Task: estimate the ML-r2SCAN+rVV10 result for the (111) facet of lanthanum polonide (LaPo) (Fm-3m).
Answer: tensile surface stress averaged over directions 0.63 N/m